# Neural-network predictions for known or invented materials (not calculations)

## amorphous Ti48Mo21La19Hf12 oxide
ML-r2SCAN+rVV10 results
remark: a learned potential made the glass
avg. bond length: 2.10 Å

## La2PdAl6Ge4 (R-3m)
ML-r²SCAN results
imaginary part of the interband dielectric function at 1.25 eV: 16

## monoclinic O7H7Br2N (P21/c)
ML-r2SCAN+SOC results
valence-band spin splitting: 0.0 meV

## hexagonal Fe3SO6(BO3) (P63)
ML-r²SCAN results
cv at 298 K: 0.65 kJ/(kg K)

## tetragonal Mo2PdB2 (P4/mbm)
ML-r²SCAN results
reflectance at 450 nm: 52 %

## ZrSbP4 (I-43d)
ML-r2SCAN+rVV10 results
lightness in the CIE L*a*b* color space: 74

## trigonal LaAg2FeO4 (P-3m1)
ML-r²SCAN results
hole DOS mass mdh: 9 m0

## cubic Ca3Mg3Mn2FeCo3 (F-43m)
ML-r²SCAN results
absorption cross section per unit volume of a small sphere in water from 400 to 700 nm: 22 μm²/μm³